Machine-learning estimates, not calculations

* 4H-SiC, C_i-Sr_C: surrogate HSE06 (remark: shallow levels aren't counted) transition level above valence band (0/-1) 2.53 eV
* polar orthorhombic HfO2 [Pca21, No. 29], H_i-Cu_i: surrogate HSE06 binding energy (positive if they attract) (Cu_i(-3) + H_i(-1) → Cu_i–H_i(-4)) 0.29 eV
* alpha-Al2O3, Cl_O-B_Al: estimated HSE06 binding energy (positive if they attract) (B_Al(+2) + Cl_O(+1) → B_Al–Cl_O(+3)) 0.55 eV
* GaN, Co_i-Mn_Ga: ML-estimated HSE06 binding energy (positive if they attract) (Fermi level at mid-gap) 1.23 eV